Surrogate-model predictions for real and hypothetical materials.

ML-r²SCAN run on triclinic SrCaZnMoO₆ in P1̄ finished: density of states effective mass of holes = 5.9 mₑ
ML-r²SCAN run on trigonal Nb₁₆CoMg₈ in P3̄m1 finished: highest magnetic moment on any atom = 1.61 μB